These calculated values have been blurred a little, so none is exact

diamond-cubic Ge (Fd-3m), As on Ge's site next to interstitial F
functional: approximate hybrid DFT (HSE06)
binding energy (positive if they attract) (Fermi level at the conduction band's bottom): 0.57 eV

baddeleyite (zirconium oxide), pair made of a Ca-for-Zr substitution and a Ti-for-Zr substitution
functional: approximate hybrid DFT (HSE06)
remark: the host may rearrange around Ca_Zr–Ti_Zr(+1); a lower state of Ca_Zr–Ti_Zr(+1) may be missing; the host may rearrange around Ca_Zr(0)
binding energy (positive if they attract) (Ca_Zr(0) + Ti_Zr(+1) → Ca_Zr–Ti_Zr(+1)): 0.33 eV

sinoite (disilicon dinitride oxide), pair made of an O monovacancy and an O monovacancy
functional: approximate hybrid DFT (HSE06)
binding energy (positive if they attract) (v_O(0) + v_O(+2) → v_O–v_O(+2)): 0.02 eV

α-aluminium oxide (No. 167), pair made of a C-for-O substitution and a Mg-for-Al substitution
functional: approximate hybrid DFT (HSE06)
binding energy (positive if they attract) (C_O(+2) + Mg_Al(-1) → C_O–Mg_Al(+1)): 1.12 eV

diamond cubic silicon, pair made of a substitutional As impurity and a vacancy
functional: approximate hybrid DFT (HSE06)
remark: the host may rearrange around v_Si(-2)
binding energy (positive if they attract) (As_Si(+1) + v_Si(-2) → As_Si–v_Si(-1)): 1.46 eV

MgO (Fm-3m), N on O's site next to a vacancy of Mg
functional: approximate hybrid DFT (HSE06)
remark: N_O–v_Mg can rearrange into a lower defect
binding energy (positive if they attract) (N_O(0) + v_Mg(-2) → N_O–v_Mg(-2)): 0.39 eV

2H-WS2 (P63/mmc), C on S's site next to N on S's site
functional: approximate hybrid DFT (HSE06)
remark: C_S–N_S(-2) has its parts in two layers
binding energy (positive if they attract) (Fermi level at the conduction band's bottom): -0.46 eV

bixbyite In2O3 (Ia-3), Mg on In's site next to Si on In's site
functional: approximate hybrid DFT (HSE06)
binding energy (positive if they attract) (between neutral defects): 2 eV

wurtzite gallium(III) nitride (No. 186), pair made of an Al-for-Ga substitution and a B-for-Ga substitution
functional: approximate hybrid DFT (HSE06)
binding energy (positive if they attract) (between neutral defects): 0.35 eV

zincite (zinc(II) oxide), pair made of an In-for-Zn substitution and a S-for-O substitution
functional: approximate hybrid DFT (HSE06)
binding energy (positive if they attract) (Fermi level at the conduction band's bottom): -0.26 eV

rutile GeO2 (P42/mnm), vacancy of O next to a vacancy of O
functional: approximate hybrid DFT (HSE06)
remark: v_O–v_O(+4) may not be converged
binding energy (positive if they attract) (v_O(+2) + v_O(+2) → v_O–v_O(+4)): -0.66 eV

monoclinic HfO2 (P21/c), Sn on Hf's site next to W on Hf's site
functional: approximate hybrid DFT (HSE06)
binding energy (positive if they attract) (Sn_Hf(0) + W_Hf(+1) → Sn_Hf–W_Hf(+1)): 0.64 eV